According to ML-r2SCAN+rVV10, ZrBaSb2 (R-3m) has a plasma frequency ω_p of 2.30 eV. At the ML-r²SCAN level, Fe3Sc4B6 (R-3m) shows a plasma frequency ω_p of 1.75 eV. According to ML-r²SCAN, Hf6IrSb2 (P-62m) has a plasma frequency ω_p of 3.53 eV. According to ML-r2SCAN+rVV10, Y6SbAs2Te3 (C2/m) has a plasma frequency ω_p of 3.37 eV.